Surrogate-model predictions

{"compound": "hexagonal BN", "system": "Fe on B's site next to Ni on B's site", "method": "ML-predicted HSE06", "remark": "shallow levels aren't counted", "depth of the -2/-3 level below the CBM [eV]": 0.38}
{"compound": "α-Al2O3", "space_group": "R-3c", "system": "Li_Al-V_Al pair", "method": "estimated HSE06", "remark": "shallow levels aren't counted", "energy of the 0/-1 transition below the conduction band bottom [eV]": 6.5}